These calculated values have been blurred a little, so none is exact.

In the approximate HSE06 hybrid DFT description of a Mg dopant on a Si site adjacent to a Mg dopant on a Si site in 4H-SiC (remark: Mg_Si–Mg_Si can rearrange into a lower defect), the binding energy (energy released on pairing) for neutral defects is -0.34 eV.
The binding energy (energy released on pairing) for neutral defects obtained with approximate HSE06 hybrid DFT for a Si vacancy adjacent to a C dopant on a Si site in α-quartz SiO$_{2}$ (remark: C_Si–v_Si(0) may not be converged; C_Si–v_Si can rearrange into a lower defect) is about 0.09 eV.
Note on a Sn dopant on a Si site adjacent to a Sn dopant on a Si site in α-quartz SiO$_{2}$: binding energy (energy released on pairing) for neutral defects with approximate HSE06 hybrid DFT is about 0.1 eV.
Estimated binding energy (energy released on pairing) for neutral defects for a Nb dopant on a Zr site adjacent to a Ge dopant on a Zr site in m-ZrO$_{2}$ (approximate HSE06 hybrid DFT): 0.15 eV.
The entry for a Ca vacancy adjacent to an O dopant on a F site in fluorite CaF$_{2}$ (remark: the host may rearrange around O_F–v_Ca(-1); O_F–v_Ca can rearrange into a lower defect; the host may rearrange around v_Ca(0)) records the approximate HSE06 hybrid DFT binding energy (energy released on pairing) for neutral defects as about 1.4 eV.
If you need the binding energy (energy released on pairing) for neutral defects for an O vacancy adjacent to a Mg dopant on an Al site in theta-Al$_{2}$O$_{3}$, approximate HSE06 hybrid DFT gives 3.65 eV.
With exchange and correlation described by approximate HSE06 hybrid DFT, the binding energy (energy released on pairing) for neutral defects for a Li dopant on a Zn site adjacent to a Li dopant on a Zn site in zinc-blende ZnSe is 0.65 eV.
The short answer is that the approximate HSE06 hybrid DFT binding energy (energy released on pairing) for neutral defects for the H interstitial adjacent to a Ge dopant on an Al site in α-Al$_{2}$O$_{3}$ is about 2.67 eV.
For a P dopant on a Si site adjacent to a P dopant on a Si site in Si$_{2}$N$_{2}$O (Cmc2$_{1}$), the binding energy (energy released on pairing) for neutral defects at the approximate HSE06 hybrid DFT level of theory is about 3.71 eV.
Note on a N vacancy adjacent to a B dopant on a Si site in Si$_{2}$N$_{2}$O (Cmc2$_{1}$) (remark: B_Si–v_N can rearrange into a lower defect; v_N(0) can rearrange into a lower defect; v_N can rearrange into a lower defect): binding energy (energy released on pairing) for neutral defects with approximate HSE06 hybrid DFT is 5.28 eV.
For B on Si's site next to interstitial K in α-quartz SiO2 (P3221), the approximate HSE06 hybrid DFT binding energy (energy released on pairing) for neutral defects is about 6.22 eV.
Estimated binding energy (energy released on pairing) for neutral defects for Al on Zn's site next to a vacancy of O in wurtzite ZnO (P63mc) (approximate HSE06 hybrid DFT): about -1.57 eV.
In this work, the binding energy (energy released on pairing) for neutral defects for an O dopant on a N site adjacent to a B dopant on a Si site in β-Si$_{3}$N$_{4}$ (remark: the host may rearrange around O_N(0)) at the approximate HSE06 hybrid DFT level is 5.1 eV.
When a Si dopant on a Hf site adjacent to a Mg dopant on a Hf site in ordered Hf$_{0.5}$Zr$_{0.5}$O$_{2}$ (Pc, ordered mixed crystal) (remark: the host may rearrange around Mg_Hf–Si_Hf(0); the host may rearrange around Mg_Hf(0)) is treated with approximate HSE06 hybrid DFT, the binding energy (energy released on pairing) for neutral defects is 1.2 eV.
The short answer is that the approximate HSE06 hybrid DFT binding energy (energy released on pairing) for neutral defects for the Na interstitial adjacent to a substitutional Zn impurity in diamond cubic Si (Fd-3m) is about 1.47 eV.
Our approximate HSE06 hybrid DFT estimate of the binding energy (energy released on pairing) for neutral defects for a lattice vacancy adjacent to a substitutional Sn impurity in cubic diamond (C) is about 9.30 eV.
Evaluating the binding energy (energy released on pairing) for neutral defects for a F dopant on an O site adjacent to an Al dopant on a Ti site in rutile TiO$_{2}$ (remark: sensitive to the host's soft mode) with approximate HSE06 hybrid DFT gives about 2.87 eV.
